Surrogate-model predictions (not simulated directly)

Within ML-r2SCAN+rVV10, a dilute In solute in selenium (Se) in R-3m, rhombohedral is found to have an enthalpy of solution from the pure element of -0.89 eV.

Within ML-r2SCAN and r2SCAN+rVV10, BeNa2Te2 in Ibam, orthorhombic is found to have an ε∞ of 5.24.

CdAgSeF in Pmma, orthorhombic was studied in ML-hybrid DFT (HSE06), where its predicted bandgap equals 1.04 eV.

Within ML-r2SCAN+U, Ni2CdK3F9 in P-3m1, trigonal (remark: without LO-TO splitting) is found to have a highest optical phonon frequency at Γ of 533 cm⁻¹.

Within ML-r2SCAN on a learned potential's paths, strontium vacancy diffusion in strontium yttrium oxide (SrY2O4) in Cmcm, orthorhombic (ion charge: 2, path: the easiest) is found to have a migration energy of 1.22 eV.

Within ML-r2SCAN+rVV10 on a learned potential's paths, interstitial zirconium (Zr_{i}) diffusion in Pd5ReZr12 in C2/m, monoclinic (path: the easiest) is found to have a migration energy of 0.64 eV.

Ag5NbTaTe14 in P4, tetragonal was studied in ML-r2SCAN+rVV10, where its plasma energy ħω_p equals 2.00 eV.

Within an ML model of a learned potential, amorphous Si74Ta20Y6 oxide is found to have a density (d) of 3.33 g/cc.

Within ML-DFT (r2SCAN), Hf2NaO4(101) surface in Pnma, orthorhombic is found to have a surface energy per unit area of 1.01 J/m².

Within ML-r2SCAN, quasi-harmonic to first order, C10H6O6 in C2/c, monoclinic is found to have a r2SCAN-calculated average linear thermal expansivity at T = 300 K of 17.1 10⁻⁶/K.

MgK2O2 in I4/mmm, tetragonal was studied in ML-r2SCAN+rVV10, where its predicted bandgap equals 2.85 eV.

Within an ML model of the study of a defect (r2SCAN, against HSE06's band edges), Co on Sc's site in ScVO4 in I41/a (remark: further charges may be stable) is found to have a defect formation energy E_f (EF at midgap, most favorable chemical potentials) of 1.33 eV.